Surrogate-model predictions

the rhombohedral Ti₈C₅(0001)/rhombohedral PtTe(0001) interface was studied in ML-r2SCAN+rVV10, where its ideal work of separation (W_sep) equals 2.79 J/m².
the NaCl-type InTe(111)/hexagonal NbSe₂(0001) interface was studied in ML-r2SCAN+rVV10, where its ideal work of separation (W_sep) equals 0.7 J/m².
I41/amd TiO2(112) on Pa-3 RuS2(100) was studied in ML-r2SCAN+rVV10, where its ideal work of separation (W_sep) equals 1.05 J/m².
Within ML-r2SCAN+rVV10, I-43d Th3P4(110) on Pnma ThSe2(101) is found to have an ideal work of separation (W_sep) of 1.27 J/m².
the hexagonal NbAu₂(101̄1)/cubic Na₂Se(110) interface was studied in ML-r2SCAN+rVV10 (remark: this method failed a lab check: work of separation), where its ideal work of separation (W_sep) equals 1.19 J/m².
Within ML-r2SCAN+rVV10, P63mc AlN(11-20) on P21/m HfS3(001) is found to have an ideal work of separation (W_sep) of 0.39 J/m².
Within ML-r2SCAN+rVV10, the tetragonal HgCdTe₂(001) [zincblende (100)]/cubic ScPdSb(110) interface is found to have an ideal work of separation (W_sep) of 1.1 J/m².
Fd-3m HfW2(111) on Fm-3m Li2Te(110) was studied in ML-r2SCAN+rVV10 (remark: this method failed a lab check: work of separation), where its ideal work of separation (W_sep) equals 1.44 J/m².
the orthorhombic Sb₂S₃(100)/monoclinic HfSe₃(101) interface was studied in ML-r2SCAN+rVV10, where its ideal work of separation (W_sep) equals 0.41 J/m².
Within ML-r2SCAN+rVV10, the hexagonal YGa₂(0001)/cubic Ta₃Al₂C(110) interface is found to have an ideal work of separation (W_sep) of 2.98 J/m².
the orthorhombic PtGe₂(110)/FeB-type TiB(001) interface was studied in ML-r2SCAN+rVV10, where its ideal work of separation (W_sep) equals 3.2 J/m².
Within ML-r2SCAN+rVV10, the hexagonal YB₂(101̄1)/face-centered cubic Au(110) interface is found to have an ideal work of separation (W_sep) of 2.77 J/m².
the tetragonal W₂B(101)/rhombohedral Ca₂AsI(101̄4) interface was studied in ML-r2SCAN+rVV10 (remark: this method failed a lab check: work of separation), where its ideal work of separation (W_sep) equals 1.67 J/m².
Within ML-r2SCAN+rVV10, the hexagonal Mo₂GaC(0001)/α-B₆O(011̄2) interface (remark: this method failed a lab check: work of separation) is found to have an ideal work of separation (W_sep) of 4.09 J/m².
Within ML-r2SCAN+rVV10, Fm-3m BaF2(110) on I-42d ZnSnAs2(110) is found to have an ideal work of separation (W_sep) of 0.62 J/m².
the body-centered cubic Mo(111)/orthorhombic ScGe(001) interface was studied in ML-r2SCAN+rVV10, where its ideal work of separation (W_sep) equals 3.43 J/m².
the trigonal TiTe₂(0001)/L12 ScRh₃(111) interface was studied in ML-r2SCAN+rVV10, where its ideal work of separation (W_sep) equals 1.76 J/m².
Within ML-r2SCAN+rVV10, the orthorhombic BaAg₂(011)/3C-Ag(111) interface is found to have an ideal work of separation (W_sep) of 1.46 J/m².
the L12-ordered CuAu₃(100)/hexagonal VP(101̄0) interface was studied in ML-r2SCAN+rVV10, where its ideal work of separation (W_sep) equals 2.42 J/m².
Within ML-r2SCAN+rVV10, P63/mmc AlTi4N3(0001) on F-43m TiPtSn(110) (remark: this method failed a lab check: work of separation) is found to have an ideal work of separation (W_sep) of 4.06 J/m².
the face-centered cubic Pd(110)/orthorhombic BaBr₂(100) interface was studied in ML-r2SCAN+rVV10 (remark: this method failed a lab check: work of separation), where its ideal work of separation (W_sep) equals 0.8 J/m².
Within ML-r2SCAN+rVV10, the Cu3Au-type HfIr₃(110)/pyrite CuS₂(100) interface is found to have an ideal work of separation (W_sep) of 3.2 J/m².
the cubic Cu₃Au(110)/cubic InAs(110) interface was studied in ML-r2SCAN+rVV10 (remark: this method failed a lab check: work of separation), where its ideal work of separation (W_sep) equals 1.5 J/m².
P6/mmm YGa2(11-20) on P42/mnm MgF2(110) was studied in ML-r2SCAN+rVV10 (remark: this method failed a lab check: work of separation), where its ideal work of separation (W_sep) equals 0.58 J/m².